ML-r2SCAN+U and HSE06 predicts that Ba6Pr2NdFeNi2O18 (C2) has a clamped-ion dielectric permittivity ε(∞) of 5.15.
ML-HSE06 gives Y8AlIn2N11 (P1) a clamped-ion dielectric permittivity ε(∞) of 6.49.
ML-r²SCAN gives Li2Ca6Zn3ZrS12 (P1) a r2SCAN-calculated ε_inf of 5.18.
ML-HSE06 predicts that Ba2Pa2O7 (Fd-3m) has a clamped-ion dielectric permittivity ε(∞) of 3.81.
ML-r2SCAN+U and HSE06 predicts that rhombohedral SbNi2CrO6 (R3) has a clamped-ion dielectric permittivity ε(∞) of 4.62.
ML-r2SCAN and r2SCAN+rVV10 predicts that monoclinic ordered Cs1.5K2Rb0.5I2O (P21/m) has a clamped-ion dielectric permittivity ε(∞) of 2.90.
ML-r²SCAN predicts that Ba3Li2CaAg6O8 (P-3m1) has a clamped-ion dielectric permittivity ε(∞) of 4.87.
ML-r²SCAN gives trigonal Sc4BN5 (P-3m1) a r2SCAN-calculated ε_inf of 8.1.
ML-r²SCAN gives V2Se2O9 (Fdd2) a clamped-ion dielectric permittivity ε(∞) of 4.50.
ML-r2SCAN and r2SCAN+rVV10 gives orthorhombic Ag47BiS24 (Amm2) a clamped-ion dielectric permittivity ε(∞) of 8.7.
ML-r²SCAN predicts that tetragonal CaLaAlO4 (I4mm) has a clamped-ion dielectric permittivity ε(∞) of 3.99.
ML-r²SCAN predicts that triclinic Tl2GeS3 (P-1) has a r2SCAN-calculated ε_inf of 6.67.
ML-HSE06 predicts that monoclinic Pu2Ti2O7 (C2/m) has a clamped-ion dielectric permittivity ε(∞) of 4.15.
ML-r²SCAN gives Sc5O7(OH) (P63mc) a clamped-ion dielectric permittivity ε(∞) of 4.13.
ML-HSE06 gives rhombohedral NaNi3NbO6 (R-3c) a clamped-ion dielectric permittivity ε(∞) of 4.48.
ML-r²SCAN predicts that Rb2Sc(HPO3)2Cl (P-3m1) has a clamped-ion dielectric permittivity ε(∞) of 2.55.